Surrogate-model predictions for possibly hypothetical materials.

At the ML-DFT-r2SCAN level, Sc2Ni2Cu (Immm) shows an elastic stiffness constant C33 of 175 GPa. At the ML-r2SCAN+rVV10 level, CuAu(101) on RhSi(001) (FeSi structure) shows an interfacial distance of 2.00 Å. According to ML-r2SCAN+rVV10, NbIn3S6 (R-3m) has a reflectance at a wavelength of 650 nm of 22.5 %. According to ML-DFT-r2SCAN, a neutral Ti vacancy in LaZr4Ti4 (I4/m) has a total magnetic moment difference (cell with one vacancy minus perfect cell) of 0.767 μB.